Properties predicted by machine learning for real and hypothetical materials (not calculations):

At the ML-r²SCAN+rVV10 level, amorphous In18Ge22Te52Se8 (remark: a learned potential made the glass) shows an E-modulus of 26.0 GPa.
According to ML-r²SCAN+rVV10, amorphous Al0.56Zr0.26Y0.18O1.63 (remark: a learned potential made the glass) has an E-modulus of 137 GPa.
According to ML-r²SCAN+rVV10, amorphous Te0.72Ge0.21Sn0.07 (remark: a learned potential made the glass) has an E-modulus of 21.8 GPa.
At the ML-r²SCAN level, amorphous Co0.91Nb0.09 (remark: a learned potential made the glass; the modulus is about 15% above a fully relaxed glass's) shows an E-modulus of 161 GPa.
According to ML-r²SCAN+rVV10, amorphous Nb0.48La0.44Si0.08O2.02 (remark: a learned potential made the glass) has an E-modulus of 76 GPa.
At the ML-r²SCAN+rVV10 level, amorphous BNH (atomic ratio B:N:H = 60:16:24, ρ = 1.791 g/cm³) (remark: a learned potential made the glass) shows an E-modulus of 137 GPa.
According to ML-r²SCAN+rVV10, amorphous Ge0.45Se0.36As0.19 (remark: a learned potential made the glass) has an E-modulus of 35.6 GPa.
At the ML-r²SCAN+rVV10 level, amorphous Sn0.68Zn0.14Ge0.09In0.09O1.82 (remark: a learned potential made the glass) shows an E-modulus of 119 GPa.
According to ML-r²SCAN, amorphous Si0.48B0.46Al0.06 (remark: a learned potential made the glass; the modulus is about 15% above a fully relaxed glass's) has an E-modulus of 126 GPa.
According to ML-r²SCAN, amorphous Pb0.65Hf0.19Nb0.12Al0.04 (remark: a learned potential made the glass; the modulus is about 15% above a fully relaxed glass's) has an E-modulus of 44.6 GPa.
At the ML-r²SCAN level, amorphous Fe0.4Nb0.21Si0.21Ta0.18 (remark: a learned potential made the glass; the modulus is about 15% above a fully relaxed glass's) shows an E-modulus of 162 GPa.
According to ML-r²SCAN, amorphous Hf0.59B0.27Ta0.1W0.04 (remark: a learned potential made the glass; the modulus is about 15% above a fully relaxed glass's) has an E-modulus of 141 GPa.
At the ML-r²SCAN+rVV10 level, amorphous Pb0.65Sr0.18Si0.17O1.17 (remark: a learned potential made the glass) shows an E-modulus of 35.7 GPa.
At the ML-r²SCAN+rVV10 level, amorphous Ti89Zr11 oxide (remark: a learned potential made the glass) shows an E-modulus of 127 GPa.
At the ML-r²SCAN+rVV10 level, amorphous Ga77Al23 oxide (remark: a learned potential made the glass) shows an E-modulus of 125 GPa.
According to ML-r²SCAN+rVV10, amorphous Pb50Ga43Ge7 oxide (remark: a learned potential made the glass) has an E-modulus of 42.5 GPa.